ML estimates for possibly hypothetical materials (not simulated directly):

[ML-r2SCAN with HSE06 band edges] GaAs(110)–Ca2In interface (remark: this method failed a lab check): Ec − EF at the interface = 0.52 eV
[ML-r2SCAN+rVV10] La3Te4PtRh9 in R-3m: E_f = -0.70 eV atom⁻¹
[ML-r2SCAN] Hf2ZrTi2Zn2Pd2 in F-43m, cubic: bare plasma frequency ωpl = 2.22 eV
[ML-r2SCAN] GaSb(100)–LaS interface: interfacial energy σ = 0.32 J m-2
[ML-r2SCAN] a-ZrO2/CdNi interface, interfacial oxygen 4.5 nm⁻² (remark: a learned potential made the glass; this method failed a lab check): gate electrode EWF = 4.69 eV
[ML-r2SCAN+rVV10] C4H9NO in P1: shear modulus G = 6.2 GPa
[ML-r2SCAN+rVV10] Be(0001) on TaN(10−11) (ε-TaN structure) (remark: this method failed a lab check): interfacial cleavage energy = 2.87 J m-2
[ML-r2SCAN] HgCd2S3 in Cmc21: κL (avg., isotopically pure, 300 K, r2SCAN-BTE) = 1.34 W/m·K
[ML-r2SCAN] Ta4Cr7Si4C in Pmmn: bulk modulus B0 = 211 GPa
[ML-r2SCAN] Ru dissolved in Au at 550 K: grain boundary segregation free energy = -0.10 eV
[ML-HSE06 + SOC] GaAs1−xPx (x = 0.125)/GaAs1−xPx (x = 0.0625) heterojunction, coherently strained to (110)-oriented Ge (remark: this method failed a lab check): electron barrier from the first layer into the second layer = -0.03 eV
[ML-r2SCAN with HSE06 band edges] Ta3Au on InAs(001) (remark: this method failed a lab check): Ec − EF at the interface = -0.35 eV